Neural-network predictions for real and hypothetical materials.

Task: estimate the ML-HSE06 result for glassy Sb0.28Se0.62S0.1 (remark: a learned potential made the glass).
Answer: predicted bandgap without tail states 1.5 eV

Q: What does ML-r2SCAN give for glassy Si0.65Al0.24Mg0.11O1.77 (remark: a learned potential made the glass)?
A: The predicted bandgap energy with band tails included is 4.6 eV.

Task: estimate the ML-r2SCAN result for glassy Al0.52La0.44Mg0.04O1.48 (remark: a learned potential made the glass).
Answer: predicted bandgap energy with band tails included 4.1 eV

Task: estimate the ML-HSE06 result for glassy Ge0.38Sb0.06Te0.23Se0.33 (remark: a learned potential made the glass).
Answer: predicted bandgap without tail states 1.6 eV

Task: estimate the ML-r2SCAN+D3 result for glassy As0.51Sb0.12Se0.3S0.07 (remark: a learned potential made the glass).
Answer: predicted bandgap without tail states 1.5 eV

Q: What does ML-HSE06 give for amorphous Ta58As42 oxynitride with 34% N (remark: a learned potential made the glass)?
A: The predicted bandgap energy with band tails included is 3.1 eV.

Task: estimate the ML-HSE06 result for glassy Mg0.7Si0.3O1.3 (remark: a learned potential made the glass).
Answer: predicted bandgap energy with band tails included 5.0 eV

Task: estimate the ML-HSE06 result for glassy Ga0.15Te0.17Se0.68 (remark: a learned potential made the glass).
Answer: predicted bandgap without tail states 1.6 eV

Task: estimate the ML-HSE06 result for glassy Si0.1As0.24Te0.48Se0.18 (remark: a learned potential made the glass).
Answer: predicted bandgap without tail states 1.6 eV

Q: What does ML-r2SCAN+D3 give for glassy Ge0.19Te0.72Se0.09 (remark: a learned potential made the glass)?
A: The predicted bandgap without tail states is 1.0 eV.

Q: What does ML-HSE06 give for glassy Ge0.11Sb0.04Se0.85 (remark: a learned potential made the glass)?
A: The predicted bandgap without tail states is 2.2 eV.

Task: estimate the ML-r2SCAN result for glassy Ti0.37Si0.25Al0.25Y0.13O1.81 (remark: a learned potential made the glass).
Answer: predicted bandgap energy with band tails included 3.2 eV